Estimated by a model fitted to DFT

| Formula | System | Theory | Migration barrier [eV] |
|---|---|---|---|
| 4H-SiC | vacancy-mediated S diffusion on the C sublattice, charge state -2 | estimated DFT-HSE06 | 4.04 |